These calculated values have been blurred a little, so none is exact

When a nearest-neighbor Lu_Hf–Lu_Hf pair in monoclinic HfO2 is calculated with approximate HSE06 (remark: the host may rearrange around Lu_Hf–Lu_Hf(+1); a lower state of Lu_Hf–Lu_Hf(+1) may be missing), the E_bind (energy cost of separating the pair) for Lu_Hf^0 + Lu_Hf^+1 -> (Lu_Hf-Lu_Hf)^+1 is 1.53 eV. When a nearest-neighbor Li_Al–Y_Al pair in wurtzite AlN is calculated with approximate HSE06, the E_bind (energy cost of separating the pair) for Li_Al^-2 + Y_Al^0 -> (Li_Al-Y_Al)^-2 is -0.48 eV. We ran approximate HSE06 on C on O's site next to S on O's site in α-quartz SiO2 (P3221) (remark: the host may rearrange around C_O–S_O(+2)) and found that its E_bind (energy cost of separating the pair) for C_O^+2 + S_O^0 -> (C_O-S_O)^+2 is 2.57 eV. When a nearest-neighbor F_C–P_Si pair in 4H-SiC (P63mc) is calculated with approximate HSE06, the E_bind (energy cost of separating the pair) for F_C^+2 + P_Si^+1 -> (F_C-P_Si)^+3 is -0.54 eV.